Please note that all values here are machine-learned estimates of the indicated method's results, not actual calculations or measurements. Some random noise has been added.

At the surrogate r2SCAN meta-GGA level, the separation energy per unit area (after relaxation, impurity kept on the side that minimizes the energy) for lead (001) on ruthenium monosilicide (110) with 4.2e14 atoms/cm² of sulfur between them (remark: not checked against measurements) is 0.3 J/m^2.
For a system consisting of an interstitial zirconium atom held at a vacancy with four N on neighbouring lattice sites in Ge (germanium), the surrogate HSE06 hybrid DFT trapping energy (energy released when the neutral cluster binds one more neutral interstitial) is 3.17 eV.
The surrogate r2SCAN meta-GGA prediction for the interfacial work of separation of the interface between tin (100) and β-gallia-structured alumina (100) containing 0.30 ML of oxygen (remark: not checked against measurements) is about 0.2 J/m^2.
The surrogate HSE06 hybrid DFT prediction for the interstitial trapping energy of the defect in diamond-cubic Ge (Fd-3m) made by adding interstitial fluorine to a monovacancy with four Sn substituted in its first shell (remark: all defects neutral) is 1.4 eV.
The surrogate r2SCAN meta-GGA relaxed work of separation (impurity left on the energetically preferred surface) for an interface holding 7.3 atoms/nm² of sulfur between bismuth (0001) and W-terminated ditungsten boride (001) (remark: not checked against measurements) is 0.2 J/m^2.
For the binding energy Eb (positive = bound) for neutral defects for a Se dopant on a S site paired with a Br dopant on a S site in 2H-WS2, the surrogate HSE06 hybrid DFT value is 0.2 eV.
Note that the surrogate HSE06 hybrid DFT complex binding energy (neutral defects, energy released on pairing) for a Li substitutional complexed with a Ti substitutional in cubic diamond (C) is 5.32 eV.
For nitrogen at a site normally held by Si at the junction of YZn (relaxed from COD 1541248) and silicon (110) (remark: an idealized interface), surrogate r2SCAN meta-GGA gives the interface segregation energy as -3.87 eV.
For PtSn on silicon (111) with tantalum at an interstitial site at the interface (remark: an idealized interface), the segregation energy (minimum dopant energy over interface sites minus its energy within the semiconductor) expected from surrogate r2SCAN meta-GGA is about -2.01 eV.
The energy of segregation (dopant at the optimal interface site minus dopant in the semiconductor) that surrogate r2SCAN meta-GGA assigns to selenium substituting for Ge at the interface of germanium (100) with an overlayer of La0.6Al0.4O1.5 (remark: an idealized interface; a learned potential made the glass) is -1.4 eV.
The surrogate r2SCAN+rVV10 result for the work of separation of palladium (111) on baddeleyite-structured zirconia (111) with hydrogen at an areal density of 5.1 nm^-2 where the two meet (remark: this method failed a lab check: a work of adhesion's change between two substrates) is about 0.97 J/m^2.
If surrogate HSE06 hybrid DFT is used for the (O(i) + Se(Si)) complex in diamond cubic silicon, the resulting E_bind for neutral defects (energy cost of separating the pair) is 0.84 eV.
